a Ta2B(001) [I4/mcm]/Nb3Pt(110) [Pm-3n] stack, fit 2 was studied in ML-r2SCAN+rVV10, where its shortest distance across equals 2.6 Å.

Within ML-r2SCAN+rVV10, La2AuSi (P4/mmm) is found to have a net moment of 0.00 μB/atom.

Within ML-r²SCAN, Sc3Se4 (P2/m) is found to have a wavelength (dip in reflectance) of 693 nm.

The point defect H_i in Ba3ScSb3 (P2_1/c) was studied in ML-r2SCAN+rVV10, against HSE06's band edges, where its defect's deepest level, from the nearer band edge equals 0.6 eV.

Within ML-r²SCAN, Mn2Fe3Ga3 (Immm) is found to have a Debye temperature of the mean phonon frequency of 348 K.

Within ML-r²SCAN, Hf3Mn2Ru (Cmmm) is found to have a width of hyperbolic range of 0.00 eV.

Within ML-r²SCAN, Sr3IrSn3 (C2/m) is found to have a daylight through a 10 nm film of 33 %.

Pt4Cu3Si (I4/mmm) was studied in ML-r²SCAN, where its sunlight absorbed by an opaque piece equals 37 %.

YZn5Sn2 (Immm) was studied in ML-r²SCAN, where its formation energy with spin-orbit coupling equals -0.1 eV/atom.

ScFeAl2 (P2/c) was studied in ML-r²SCAN, where its reflectance (633 nm) equals 54 %.

C11H14ClGa3O3W (P-1) was studied in ML-r2SCAN+rVV10 shifted to the HSE06 gap, where its efficiency of an ideal solar cell 0.5 μm thick by direct absorption equals 1 %.

LiNb8Cu7P8 (Pnma) was studied in ML-r²SCAN, where its isochoric specific heat at 298 K equals 0.37 J/(g K).

Within ML-r2SCAN+rVV10 with HSE06 band edges, the Tl2PtCl6(100) [Fm-3m]/CaO(100) [Fm-3m] heterointerface is found to have a conduction offset (film less substrate) of -3.8 eV.

CrCdGeO6 (P4_2nm) was studied in ML-r2SCAN+U and HSE06, where its largest clamped film e31f equals 1.5 C/m².

Y3MgFeC5N6O5 (P-1) was studied in ML-r²SCAN, where its distance to the next conduction band of its spin equals 1.0 eV.

Within ML-r2SCAN+rVV10, O12H12Cl4N2Cu (P-1) is found to have a cohesive energy with spin-orbit coupling of 3.3 eV/atom.

Within ML-r2SCAN+rVV10, RuMgO5 (P4/nmm) is found to have a volume of 13 Å³/atom.

CuPd4V (P2/m) was studied in ML-r²SCAN, where its cohesive energy with spin-orbit coupling equals 4.4 eV/atom.

Within ML-r²SCAN, Y2Ni3Al5 (Cmc2_1) is found to have a Debye temperature of 423 K.

CaPtZn2Al2 (P-3m1) was studied in ML-r²SCAN, where its interband ε2 (5 eV) equals 6.1.

Bi4Sb8Te9S9 (P-1) was studied in ML-r²SCAN, where its elastic constant (C11) equals 53 GPa.

Within ML-r²SCAN, Mg2ZrZn2Pd2Ru (R-3m) is found to have a density of 7.7 g/cm³.

AgNiSe3 (P-3m1) was studied in ML-r²SCAN, where its lowest plasma frequency equals 2.0 eV.

ZrNbIn2Sb2P (Cm) was studied in ML-r2SCAN+rVV10, where its Poisson ratio equals 0.26.